According to ML-r2SCAN with hybrid band edges, amorphous Hf0.9Pa0.1O2.05 on 4H-SiC (remark: a learned potential made the glass; this method failed a lab check) has a conduction band offset of Hf₀.₉Pa₀.₁O₂.₀₅ with respect to 4H-SiC of 0.71 eV.